| Compound | Method | Remark | Electron barrier from the first layer into the second [eV] |
|---|---|---|---|
| interface of Ga0.5In0.5P with Al0.75In0.25As on InAs(001) | ML-HSE06 + SOC | this method failed a lab check | 0.41 |
| interface of Al0.75In0.25As with GaSb0.6875As0.3125 on In0.25Ga0.75As(001) | ML-HSE06 + SOC | this method failed a lab check | -0.08 |
| interface of Ga0.8125In0.1875Sb with Ga0.9375Al0.0625Sb on AlSb(001) | ML-HSE06 + SOC | this method failed a lab check | 0.11 |
| interface of Ga0.125Al0.875As with In0.0625Ga0.9375As0.8125P0.1875 on GaAs(110) | ML-HSE06 + SOC | this method failed a lab check | -0.15 |
| Si0.9375Ge0.03125Sn0.03125/Si0.25Ge0.75 on GaAs(001) | ML-HSE06 + SOC | this method failed a lab check | 0.58 |
| interface of Cd0.9375Zn0.0625Se with Ga0.3125In0.6875As on In0.375Al0.625As(110) | ML-HSE06 + SOC | this method failed a lab check | -0.04 |
| interface of Ga0.9375Al0.0625N with Al0.9375In0.0625N on ZnO(0001) | ML-HSE06 + SOC | this method failed a lab check | 0.91 |
| In0.5Ga0.5P/In0.0625Al0.8125Ga0.125As0.4375P0.5625 on InP(001) | ML-HSE06 + SOC | this method failed a lab check | -0.01 |
| interface of Ga0.9375Al0.0625As with Mg0.4375Zn0.5625S on GaAs(001) | ML-HSE06 + SOC | this method failed a lab check | 0.26 |
| interface of gallium antimonide with CdSe0.5625S0.4375 on GaSb(001) | ML-HSE06 + SOC | this method failed a lab check | -0.60 |
| MgS/In0.5Al0.0625Ga0.4375As on Ge(110) | ML-HSE06 + SOC | this method failed a lab check | -0.79 |
| interface of In0.6875Al0.3125As0.5625P0.4375 with Al0.3125In0.6875P on GaAs(001) | ML-HSE06 + SOC | this method failed a lab check | 0.24 |
| interface of gallium arsenide with Mg0.875Cd0.125Se on GaAs(001) | ML-HSE06 + SOC | this method failed a lab check | 0.25 |
| interface of gallium nitride with Ga0.6875In0.3125N on GaN(0001) | ML-HSE06 + SOC | this method failed a lab check | -0.83 |
| interface of In0.9375Ga0.0625As0.6875P0.3125 with In0.5Ga0.5As0.75Sb0.25 on InP(110) | ML-HSE06 + SOC | this method failed a lab check | 0.11 |
| interface of germanium with Al0.3125In0.6875P on In0.125Al0.875As(001) | ML-HSE06 + SOC | this method failed a lab check | 0.38 |